ML estimates.

formula; space group; system; functional; ionization energy [eV]
NiTiO3; Pna21; (010) surface; ML-r2SCAN; 6.50
rhombohedral Ga₇SiCN₇(101̄1); R3m; -; ML-r2SCAN; 5.43
monoclinic TiCo₄Ge₂O₁₀(0 0 1); P2₁/c; -; ML-r2SCAN; 5.36
Aurivillius-phase calcium bismuth titanate(0 1 0); Cmc2₁; -; ML-r2SCAN; 6.55
monoclinic Ca₃Zn₆S₅O₁₆(1 1 3̄); P2₁/c; -; ML-r2SCAN+rVV10; 5.64
trigonal Na₂Sn₂Ge₂O₇(0001); P3̄; -; ML-r2SCAN; 4.64
triclinic BiYO₃(0 1 0); P1̄; -; ML-r2SCAN; 5.03
orthorhombic lanthanum rhodate (LaRhO₃); Cmcm; (0 0 1) facet; ML-r2SCAN; 3.51
monoclinic SrTh₂Si₉S₁₇(0 1 0); P2₁/c; -; ML-r2SCAN+rVV10; 5.43
orthorhombic CdGaAgSb₂Se₃S₃(0 1 3); I2₁2₁2₁; -; ML-r2SCAN; 5.64
RuS2; Pa-3; (100) surface; ML-r2SCAN+rVV10; 5.16
monoclinic LuZrTaN₄(1 0 1); P2₁; -; ML-r2SCAN; 4.49
monoclinic La₂PdS₅(1 0 0); P2₁/c; -; ML-r2SCAN; 5.20
trigonal CaCd₂(PO₄)₂(011̄1); P3̄; -; ML-r2SCAN; 7.04
triclinic Ca₂LaYIn₂O₈(0 1 0); P1̄; -; ML-r2SCAN; 5.37
orthorhombic Ca₂TiSe₄(1 0 0); Pnma; -; ML-r2SCAN; 5.86